Learned estimates of DFT results (not first-principles results)

compound & space group & method & specific surface energy [J/m2] \\
\hline
(100)-oriented Sc$_2$Ca$_3$Ge$_4$O$_{14}$ surface & C2 & ML-r2SCAN & 1.14 \\